Calculated results with some random noise added

When Ge on Si's site next to a vacancy of Si in 4H-SiC is calculated with approximate HSE06 (remark: Ge_Si–v_Si(0) can rearrange into a lower defect; Ge_Si–v_Si can rearrange into a lower defect; v_Si can rearrange into a lower defect), the binding energy at E_F = the valence band's top is -0.07 eV.
We ran approximate HSE06 on lithium at a gallium site paired with scandium substituting for gallium in hexagonal GaN and found that its binding energy (positive if they attract) (Li_Ga(0) + Sc_Ga(0) → Li_Ga–Sc_Ga(0)) is -0.34 eV.
When a nearest-neighbor pair of lanthanum at a hafnium site and an aluminum atom occupying a hafnium site in monoclinic HfO2 (space group P21/c) is calculated with approximate HSE06, the equilibrium binding energy at mid-gap is 0.71 eV.